Estimates, from a fitted model

# ML-estimated thermal conductivity κ [W/(m K)]; ML-estimated formation enthalpy [eV/atom]; ML-estimated Young modulus [GPa]; ML-estimated melting point [K]; ML-estimated atomic volume Ω [Å³]
Eu2Te2CuSe2O14 is 2.56, -1.70, 82, 1130, 14.1
Cs2Te0.85Ge0.15Br6 is 0.378, -1.22, 17.0, 943, 36
Li5RePbC3O13 is 1.43, -1.85, 54, 843, 11.5
BaAl2GeS6 is 1.01, -1.37, 55, 1323, 23
Ba5V5BCl6O13 is 1.52, -2.80, 61, 1344, 17.8
Cs3Au2I6Cl3 is 0.392, -0.96, 15.0, 654, 39
Ca2.958Ba0.003In0.099Al1.94Ge0.18Si2.82O12 is 5.3, -3.38, 255, 1983, 10.4
RbGdF4 is 2.56, -3.96, 62, 1237, 16.7
Tb2Ag2PdSe2O3 is 1.25, -1.83, 95, 1583, 16.7
GaGeS3 is 2.54, -0.68, 52, 1004, 21
Sn3.948Ge0.06P2.92 is 15.6, -0.12, 84, 807, 23
Sc0.96Yb0.04BO3 is 17.9, -3.37, 209, 1940, 10.2
Rb3AlBr6 is 0.414, -1.86, 15.2, 766, 36
Er0.1Sn0.9S2 is 2.26, -0.64, 53, 1076, 23
Sr2Ho2HfS7 is 1.08, -2.26, 86, 1845, 24
PrLuAgBiSe5 is 0.55, -1.23, 63, 1369, 26